Surrogate-model predictions

Calculations on Pm-3m HfRu(110) on P-3m1 SrMg2As2(10-11) with ML-predicted r2SCAN+rVV10 (remark: this method failed a lab check: work of separation) yield a W_sep of 1.38 J/m2.
Calculations on a film of cubic TaC (100) on monoclinic Sc2Si2O7 (010) with ML-predicted r2SCAN+rVV10 (remark: this method failed a lab check: work of separation) yield a W_sep of 1.45 J/m2.
Calculations on P4/mmm Ba2Nb5O9(001) on P21/m ZrTe3(001) with ML-predicted r2SCAN+rVV10 yield a W_sep of 1.19 J/m2.
With ML-predicted r2SCAN+rVV10, we obtain for a film of hexagonal Hf (10-11) on cubic GaN (110) (remark: this method failed a lab check: work of separation) a W_sep of 3.67 J/m2.
With ML-predicted r2SCAN+rVV10, we obtain for a film of cubic YH2 (110) on tetragonal TaMoN (001) a W_sep of 1.7 J/m2.
Calculations on a film of tetragonal TaP (001) on orthorhombic NiSi (001) with ML-predicted r2SCAN+rVV10 yield a W_sep of 4.35 J/m2.
With ML-predicted r2SCAN+rVV10, we obtain for a film of tetragonal MnGa (001) on cubic ThN (100) a W_sep of 2.22 J/m2.
Calculations on P63/mmc RhTe(10-10) on P63/mmc CaIn2P2(10-10) with ML-predicted r2SCAN+rVV10 (remark: this method failed a lab check: work of separation) yield a W_sep of 0.97 J/m2.
With ML-predicted r2SCAN+rVV10, we obtain for C2/c Nb2O5(100) on I4/mmm Sr4P2O(101) a W_sep of 1.49 J/m2.
Calculations on a film of trigonal Cs2PtC2 (10-10) on cubic GaP (100) with ML-predicted r2SCAN+rVV10 yield a W_sep of 0.51 J/m2.
Calculations on Pd(001) on Ta2C(01−12) (anti-CdI2 structure) with ML-predicted r2SCAN+rVV10 (remark: this method has passed no lab check, and failed one on pairs that react) yield a W_sep of 4.48 J/m2.
With ML-predicted r2SCAN+rVV10, we obtain for a film of ZrSi2-type HfGe2 (021) on orthorhombic AgCuS (010) (remark: this method failed a lab check: work of separation) a W_sep of 1.45 J/m2.
With ML-predicted r2SCAN+rVV10, we obtain for a film of fcc Au (100) on CsCl-type ThTe (110) a W_sep of 2.36 J/m2.
With ML-predicted r2SCAN+rVV10, we obtain for a film of hexagonal Mo2GaC (10-10) on orthorhombic Zn2SnO4 (001) [spinel (100)] (remark: this method failed a lab check: work of separation) a W_sep of 1.41 J/m2.
Calculations on a film of monoclinic CoGe (100) on hexagonal VB2 (10-12) with ML-predicted r2SCAN+rVV10 yield a W_sep of 3.6 J/m2.
Calculations on a film of L10 NbIr (110) on triclinic CaGe2O5 (10-1) with ML-predicted r2SCAN+rVV10 (remark: this method failed a lab check: work of separation) yield a W_sep of 2.59 J/m2.